Surrogate-model predictions for real and hypothetical materials (not calculations):

BaZn$_2$O$_3$ in Pna2$_1$ | ML-HSE | predicted VBM–CBM gap 3.51 eV
interface between Zn(0001) and NaTaO$_3$(010) (orthorhombic perovskite structure) | ML-r2SCAN+rVV10 (remark: this method failed a lab check) | interfacial work of separation 0.52 J/m^2
Ca$_2$ZrTiSi$_2$O$_{10}$ in P$\bar{1}$, niobium on the zirconium site (Nb$_\text{Zr}$) | ML-r2SCAN with HSE06 band edges (remark: further charges may be stable) | charge-state transition level (+1/0) referenced to the VBM 3.97 eV
CuGaO(BO$_3$) in Pnma | ML-GW (G0W0 from r2SCAN) | predicted VBM–CBM gap 3.19 eV
Fm$\bar{3}$m YH$_2$(111) covered by Pm$\bar{3}$m ScRh$_3$(100) | ML-r2SCAN+rVV10 (remark: this method failed a lab check) | interfacial work of separation 3.24 J/m^2
Zr$_6$Ni$_{16}$Al$_7$ in Fm$\bar{3}$m | ML-r²SCAN | incompressibility 171 GPa
BeIn6SbO12 in R-3 | ML-r²SCAN | room-temperature resistivity 26.5 micro-ohm cm
Bi$_2$TiS$_5$ in Pmmm | ML-r²SCAN | r2SCAN high-frequency relative permittivity 13.9
Fm$\bar{3}$m BaO(100) covered by Ccce AuSn$_4$(010), lattice match 2 | ML-r2SCAN+rVV10 (remark: this method failed a lab check) | interfacial work of separation 0.70 J/m^2
KRbTiSi$_6$O$_{15}$ in C2, neutral missing oxygen atom (V$_\text{O}$), O-rich conditions | ML-r²SCAN | E$_{form}$ 5.38 eV
TaN$_2$(11$\bar{1}$) surface in P2$_1$/c, from the bulk band edges | ML-HSE | ionization energy 6.01 eV
Pm$\bar{3}$m HoHg(110) on top of Fm$\bar{3}$m PbF$_2$(111) | ML-r2SCAN+rVV10 with HSE06 band edges (remark: this method failed a lab check; 4f levels left out) | Schottky barrier to the conduction band 1.40 eV
CsRhN$_2$O$_6$ in Pmn2$_1$, tungsten on the rhodium site (W$_\text{Rh}$) | ML-r2SCAN with HSE06 band edges (remark: further charges may be stable) | charge-state transition level (0/-1) referenced to the VBM 3.15 eV
In$_7$GaSb$_8$ in P$\bar{3}$ | ML-r2SCAN+rVV10 | direction-averaged coefficient of linear thermal expansion (CLTE) at 300 K 6.2 ×10⁻⁶ K⁻¹
crystalline Ti$_3$NbC$_4$ in contact with amorphous Al$_2$O$_3$ | ML-r²SCAN (remark: a learned potential made the glass; this method failed a lab check) | effective work function (EWF) 4.31 eV
AgNbO$_3$–KTaO$_3$ heterointerface, coherently strained to (001)-oriented SrTiO$_3$ | an ML model of a dielectric-dependent hybrid+SOC (remark: this method failed a lab check) | valence band discontinuity ΔE$_v$ (positive if higher in AgNbO$_3$) 1.06 eV
In$_{0.125}$Al$_{0.875}$As$_{0.5}$P$_{0.5}$–In$_x$Ga$_{1-x}$As (x = 0.125) heterointerface, coherently strained to (001)-oriented Si$_{0.75}$Ge$_{0.25}$ | ML-HSE06+SOC (remark: this method failed a lab check) | valence band discontinuity ΔE$_v$ (positive if higher in In$_{0.125}$Al$_{0.875}$As$_{0.5}$P$_{0.5}$) -0.79 eV
SrMg2Bi2 in R-3 | ML-HSE | predicted VBM–CBM gap 1.16 eV
interface between Pt(111) and Ca-terminated CaTiO$_3$(010) (orthorhombic perovskite structure) | ML-r2SCAN+rVV10 with HSE06 band edges | Schottky barrier to the conduction band 1.74 eV
ScInFeAs$_2$Ru$_4$ in Pnma | ML-r2SCAN+rVV10 | incompressibility 193 GPa
InGaSeO(0001) surface in P6$_3$/mmc, from the bulk band edges | ML-r2SCAN+rVV10 | ionization energy 5.26 eV
Mg2CuGe6Te6Au12 in R3 | ML-r²SCAN | incompressibility 76 GPa
InSbS3 in Pnma, Eu on Sb's site | ML-r2SCAN+rVV10 with HSE06 band edges (remark: further charges may be stable) | charge-state transition level (0/-1) referenced to the VBM 1.05 eV
Ru host with O solute at T = 700 K | ML-r²SCAN | grain boundary segregation free energy -1.44 eV